{"compound": "Si0.79Y0.21Ox glass", "method": "ML-r2SCAN", "remark": "a learned potential made the glass", "ΔEf [eV/atom]": -3.1}